compound	theory	unrelaxed separation energy per unit area [J/m2]
single-layer PdS2 contacted by Sn(101)	ML-r²SCAN+rVV10	0.43
single-layer TiS3 contacted by TaS2	ML-r²SCAN+rVV10	0.30
single-layer MoSe2 contacted by ZrSiTe	ML-r²SCAN+rVV10	0.29
single-layer Sb2Te3 contacted by RuAl(110)	ML-r²SCAN+rVV10	2.36
single-layer Bi2Te3 contacted by Pt(111)	ML-r²SCAN+rVV10	1.65
single-layer phosphorene contacted by Pt3Sn(111)	ML-r²SCAN+rVV10	2.09
single-layer PtS2 contacted by ZrN(100)	ML-r²SCAN+rVV10	2.12
single-layer WSe2 contacted by CoSi2(110)	ML-r²SCAN+rVV10	0.51
single-layer MoSi2N4 contacted by Ag(100)	ML-r²SCAN+rVV10	0.43
monolayer ZrNCl on ZrSiTe	ML-r²SCAN+rVV10	0.22
monolayer h-BN on CoSi2(111)	ML-r²SCAN+rVV10	0.29
single-layer SnSe2 contacted by Ga(010)	ML-r²SCAN+rVV10	4.60